Estimates for ideal, clean interfaces

According to ML-r²SCAN+rVV10, orthorhombic PdGe(101) on top of bcc Cr(111) has a work of separation of 3.7 J/m². According to ML-r²SCAN+rVV10, cubic NbO(110) on top of tetragonal CdSiAs₂(101) (remark: this method failed a lab check: work of separation) has a work of separation of 1.6 J/m².